Surrogate-model predictions

| Compound | Theory | Remark | Work of separation [J/m²] |
|---|---|---|---|
| cubic SrHg (110)/cubic CdTe (100) interface | ML-r2SCAN+rVV10 | this method failed a lab check: work of separation | 1.02 |
| P4/mmm TiAlN2(001) [rock salt (100)] on P6/mmm ThNi2(10-10) | ML-r2SCAN+rVV10 | - | 3.3 |
| L12 NbRh3 (110)/fcc Ni (100) interface | ML-r2SCAN+rVV10 | - | 4.28 |
| Fd-3m YRh2(110) on Cmcm TaB(010) | ML-r2SCAN+rVV10 | - | 4.95 |
| rhombohedral PdCoO2 (0001)/hexagonal Tb (10-11) interface | ML-r2SCAN+rVV10 | - | 5.8 |
| hexagonal TaB2 (10-11)/SnSe (100) (Pnma) interface | ML-r2SCAN+rVV10 | this method failed a lab check: work of separation | 0.84 |
| tetragonal V5Si3 (101)/hexagonal Mg (10-10) interface | ML-r2SCAN+rVV10 | - | 2.38 |
| fcc Pt (110)/hexagonal WN (10-10) interface | ML-r2SCAN+rVV10 | - | 2.51 |
| perovskite GdScO3 (001)/orthorhombic CsS (011) interface | ML-r2SCAN+rVV10 | - | 0.51 |
| ReB2 (11−20) (rhenium diboride type) with a CuAu (101) overlayer | ML-r2SCAN+rVV10 | this method has passed no lab check, and failed one on pairs that react | 3.34 |
| Li(110) on HfO2(210) (polar orthorhombic hafnia structure) | ML-r2SCAN+rVV10 | this method failed a lab check: a work of adhesion's change between two substrates | 1.55 |
| MgO (110) (rock salt type) with a CoAl (110) overlayer | ML-r2SCAN+rVV10 | this method failed a lab check: a work of adhesion's change between two substrates | 2.08 |
| hexagonal Be (0001)/orthorhombic Pb3O4 (110) interface | ML-r2SCAN+rVV10 | this method failed a lab check: work of separation | 0.88 |
| Y(0001) on In2O3(01−12) (corundum structure) | ML-r2SCAN+rVV10 | this method failed a lab check: a work of adhesion's change between two substrates | 5.27 |
| R-3c Ni3C(11-23) on R-3m GaGeTe(0001) | ML-r2SCAN+rVV10 | this method failed a lab check: work of separation | 1.1 |
| orthorhombic ScGe (001)/rhombohedral NaNO3 (10-14) interface | ML-r2SCAN+rVV10 | this method failed a lab check: work of separation | 1.02 |
| Fm-3m ZrC(100) on I4/mmm Sr2TiO4(110) | ML-r2SCAN+rVV10 | this method failed a lab check: work of separation | 1.5 |
| α-Ti3AlC2 (0001)/tetragonal Si3Ge (112) [diamond structure (110)] interface | ML-r2SCAN+rVV10 | this method failed a lab check: work of separation | 3.84 |
| CsCl-type SmRh (110)/hexagonal NdGa2 (0001) interface | ML-r2SCAN+rVV10 | - | 2.61 |
| rhombohedral Al2O3 (11-23)/chalcopyrite CaGeN2 (110) interface | ML-r2SCAN+rVV10 | - | 1.99 |
| cubic CoSi2 (111)/monoclinic Cu2SnS3 (010) interface | ML-r2SCAN+rVV10 | this method failed a lab check: work of separation | 1.44 |
| Ti-terminated Ti5Si3 (10−11) (Mn5Si3 type) with an Al (001) overlayer | ML-r2SCAN+rVV10 | this method has passed no lab check, and failed one on pairs that react | 3.05 |
| orthorhombic K2PtS2 (011)/rhombohedral RbLuO2 (10-14) interface | ML-r2SCAN+rVV10 | - | 0.45 |
| R32 Ni3Se2(01-12) on Cmcm LaRh(010) | ML-r2SCAN+rVV10 | - | 2.13 |
| cubic TiIr3 (100)/monoclinic Hf2Te (001) interface | ML-r2SCAN+rVV10 | - | 2.81 |
| Fm-3m AcH2(111) on Fm-3m Fe3Al(111) | ML-r2SCAN+rVV10 | - | 2.53 |
| cubic Fe4N (111)/antifluorite Rh2P (111) interface | ML-r2SCAN+rVV10 | - | 3.69 |
| orthorhombic ZrGe2 (010)/orthorhombic Ti6Ge5 (010) interface | ML-r2SCAN+rVV10 | - | 2.8 |
| P-421c Pd4Se(110) on Fdd2 Sr3P4(010) | ML-r2SCAN+rVV10 | this method failed a lab check: work of separation | 2.52 |
| Mo-terminated MoB2 (0001) (rhombohedral MoB2 type) with an Ir (001) overlayer | ML-r2SCAN+rVV10 | this method has passed no lab check, and failed one on pairs that react | 6.56 |
| perovskite Ti3AlC (100)/cubic PbSe (110) interface | ML-r2SCAN+rVV10 | this method failed a lab check: work of separation | 1.67 |
| fcc Co (110)/hexagonal LaCu2 (10-11) interface | ML-r2SCAN+rVV10 | - | 3.06 |